Rough figures, taken from calculations and perturbed at random

With approximate HSE06, we obtain for Hf in place of one In atom paired with a V_Ga vacancy in InGaZnO4 (P2/m) (an ordered alloy) (remark: the host may rearrange around Hf_In–v_Ga(+1); Hf_In–v_Ga can rearrange into a lower defect; the host may rearrange around v_Ga(0); v_Ga can rearrange into a lower defect) a defect-pair binding energy for Hf_In(+1) + v_Ga(0) → Hf_In–v_Ga(+1) of 0.47 eV.
Calculations on the Al-on-Hf substitution and an interstitial F atom on neighbouring sites in m-HfO2 with approximate HSE06 (remark: Al_Hf–F_i(0) can rearrange into a lower defect; Al_Hf–F_i can rearrange into a lower defect; the host may rearrange around F_i(0); F_i can rearrange into a lower defect) yield a binding energy of the 0 complex of 2.17 eV.
Calculations on N on Si's site next to Sb on Si's site in diamond cubic Si with approximate HSE06 yield a complex binding energy with E_F at mid-gap of 0.82 eV.
Calculations on the Ti_Si-N_i complex in 4H-SiC with approximate HSE06 (remark: Ti_Si–N_i can rearrange into a lower defect; N_i can rearrange into a lower defect) yield an energy gain upon Ti_Si(0) + N_i(+2) → Ti_Si–N_i(+2) of 0.69 eV.
With approximate HSE06, we obtain for a single Si atom replacing Al paired with one Si atom in place of a host Al atom at nearest-neighbour distance in θ-Al2O3 a binding energy (positive if they attract) (Si_Al(-1) + Si_Al(-1) → Si_Al–Si_Al(-2)) of 1.26 eV.
With approximate HSE06, we obtain for a nearest-neighbor pair of Si replacing a Zn atom and Ag on the Zn site in zincite (ZnO) an energy released by the reaction Ag_Zn(-1) + Si_Zn(+2) → Ag_Zn–Si_Zn(+1) of 0.73 eV.
With approximate HSE06, we obtain for the Ge-on-Y substitution as a nearest neighbour of interstitial H in bixbyite Y2O3 (remark: some electrons of Ge_Y–H_i(-4) may be the host's own; some electrons of Ge_Y(-3) may be the host's own) a binding energy (positive if they attract) (Ge_Y(-3) + H_i(-1) → Ge_Y–H_i(-4)) of -0.81 eV.
Calculations on a complex of Be substituting for Ga and a F interstitial in hexagonal GaN with approximate HSE06 (remark: Be_Ga–F_i can rearrange into a lower defect; F_i can rearrange into a lower defect) yield a binding energy with pair and constituents neutral of 2.07 eV.
With approximate HSE06, we obtain for the nearest-neighbour configuration of Ta at a site normally held by Zr and a vacancy left by a missing O atom in monoclinic ZrO2 (P21/c) an energy lowering upon pairing, Ta_Zr(0) + v_O(-1) → Ta_Zr–v_O(-1) of 0.6 eV.
With approximate HSE06, we obtain for the 1NN complex of substitutional Si on the As site with a single S atom replacing As in zinc-blende GaAs a binding energy of the neutral pair of 1.45 eV.
With approximate HSE06, we obtain for the Bi_Ge substitutional defect next to Bi substituting for Ge in alpha-Ge a pair binding energy at total charge 0 of 0.11 eV.